# Neural-network predictions for materials that may not exist (not calculations)

We ran ML-r²SCAN on Cu2BaGeS4 (Pmn21) (at 300 K) and found that its lattice thermal conductivity without isotope scattering is 1.65 W/m-K.